Estimated by a model fitted to DFT

Formula & Symmetry & Case & Method & Result \\
\hline
diamond-cubic Ge & Fd-3m & Pt on Ge's site next to interstitial vanadium (V, which isn't a vacancy) & surrogate HSE06 & E_bind for neutral defects (energy released on pairing) 1.51 eV \\
α-quartz SiO2 & P3221 & As replacing a Si atom next to a Li_i interstitial & surrogate HSE06 & binding energy for As_Si(+1) + Li_i(+1) → As_Si–Li_i(+2) -1.31 eV \\
zinc-blende ZnTe & - & nearest-neighbor pair of an O atom at an interstitial site and Fe in place of one Zn atom & surrogate HSE06 & binding energy (positive if they attract) (between neutral defects) 0.21 eV \\
wurtzite GaN & - & Ti on the Ga sublattice directly beside C at a site normally held by Ga & estimated HSE06 & binding energy of the pair in charge state 0 0.64 eV \\
m-HfO2 & - & Mn atom occupying a Hf site paired with Ti in place of one Hf atom & ML-estimated HSE06 & fixed-charge binding energy (q = -2) 0.25 eV \\
zinc-blende BN & - & Cd on the B site next to a missing B atom & ML-predicted HSE06 & binding energy (positive if they attract) (Fermi level at the conduction band's bottom) -0.9 eV \\
sphalerite ZnSe & - & Na_Zn substitution beside substitutional Ca on the Zn sublattice & surrogate HSE06 & complex binding energy, Ca_Zn(0) + Na_Zn(-1) → Ca_Zn–Na_Zn(-1) -0.04 eV \\
wurtzite AlN & - & complex of substitutional As on the N sublattice and a Mg atom occupying an Al site & ML-HSE06 & binding energy (positive if they attract) (As_N(+1) + Mg_Al(0) → As_N–Mg_Al(+1)) 1.61 eV \\
4H-SiC & - & Mg on Si's site next to interstitial F & ML-predicted HSE06 & association energy for Mg_Si(-1) + F_i(+1) → Mg_Si–F_i(0) 2.03 eV \\
zinc-blende SiGe & - & indium in place of one germanium atom paired with niobium substituting for silicon, an ordered alloy & ML-estimated HSE06 & pair binding energy at total charge -1 0.24 eV \\
beta-Ga2O3 & - & nearest-neighbour pair of the Sr-on-Ga substitution and Cl substituting for O & estimated HSE06 & binding energy of the +1 complex 0.25 eV \\
bixbyite Sc2O3 & - & 1NN complex of Na occupying one Sc site with a single Ca atom replacing Sc & surrogate HSE06 & binding energy (positive if they attract) (Ca_Sc(-1) + Na_Sc(-2) → Ca_Sc–Na_Sc(-3)) -0.47 eV \\